Interstitial Ca in CaY2Se2S2 (I41/amd) (in the growth that favours it most) was studied in ML-r2SCAN with HSE06 band edges (remark: further charges may be stable), where its formation energy for EF in the middle of the band gap equals -0.7 eV. ErGa3 on SiGe(110) was studied in ML-r2SCAN with HSE06 band edges (remark: this method failed a lab check; 4f levels left out), where its electron barrier height equals 0.7 eV. Within ML-r²SCAN, Os3Ni on amorphous HfO2 (remark: a learned potential made the glass) is found to have an unrelaxed interfacial separation energy per unit area of 2.2 J/m2. non-crystalline Si78N15O7 (mass density 2.475 g cm⁻³) was studied in ML-r²SCAN (remark: a learned potential made the glass), where its static relative permittivity εr equals 16. Within ML-r²SCAN, a (110)-oriented surface of Na2AuAs (#63) (from the bulk band edges) is found to have an ionisation energy of 3.1 eV. R-3c Ga2O3(10-11) on Fd-3m Ge(100) was studied in ML-r2SCAN+rVV10 with HSE06 band edges, where its VBM of Ga2O3 relative to Ge equals -4.1 eV. Within ML-r²SCAN, Ca2ZnAl3 (Cm) is found to have an average linear thermal expansion coefficient at 300 K of 16 ppm/K. Within ML-r2SCAN+rVV10, quasi-harmonic to first order, SnVSe4 (#12) is found to have an average linear CTE at 300 K (r2SCAN) of 15 ppm/K. Within ML-r²SCAN, InAl2BS6 (#144) is found to have a shear modulus G of 25 GPa. Within ML-r2SCAN and r2SCAN+rVV10, BaHfSeS2 (#19) is found to have a static dielectric constant of 38. Substitutional Sr on the Ag site (Sr_Ag) in AgRhO2 (#166) was studied in ML-r2SCAN with HSE06 band edges (remark: further charges may be stable), where its (+1/0) charge transition level above the VBM equals 2.1 eV. amorphous Mo72B18Y10 oxynitride with 50% N was studied in ML-r2SCAN+rVV10 (remark: a learned potential made the glass), where its ΔEf equals -1.6 eV atom⁻¹. Within ML-r2SCAN+rVV10, NaTc12Br25 (#2) is found to have a K0 of 17 GPa. Within ML-r2SCAN+rVV10 with HSE06 band edges, substitutional Mo on the vanadium site (Mo_V) in Cu3VTe4 (copper vanadium telluride) (#215) (remark: further charges may be stable) is found to have a (+1/0) charge transition level above the VBM of 0.7 eV. bilayer V2NiTe6 was studied in ML-r2SCAN+rVV10 (remark: this method failed a lab check), where its interfacial work of separation equals 0.38 J/m2. Sc4Mg3CdAs4S4 (#123) was studied in ML-r2SCAN+rVV10, where its predicted Eg equals 0.0 eV.